# Values estimated by a neural network for possibly hypothetical materials (not simulated directly)

compound, space group, system, functional, remark, result
ZnRu5, P6/mmm, -, ML-r²SCAN, -, size of the spin polarisation at Fermi level 4 %
Li3MgCdHgF9, P-1, -, ML-r2SCAN+SOC, -, r2SCAN gap with the coupling 3.5 eV
Cu4Eu2Ge3Sn, P-4m2, -, ML-r²SCAN, -, plasmonic quality −ε1/ε2 at 633 nm 0.4
CoS, P42/m, S_i, ML-HSE, further charges may be stable, transition level below conduction band (+1/0) 1.2 eV
Mn5Nb2Ti3, Amm2, -, ML-r²SCAN, -, magnetic moment 0.25 μB per atom
ScPSe4, P-1, -, ML-r2SCAN+rVV10, -, longitudinal sound speed 3.0 km/s
CoH20N2O8Si20, P-1, -, ML-r2SCAN+rVV10 shifted to the HSE06 gap, -, refractive index at long wavelengths 1.9
KPuO2(NO3), P63/mmc, at 300 K, ML-r²SCAN, -, tunnelling percent of conductivity 13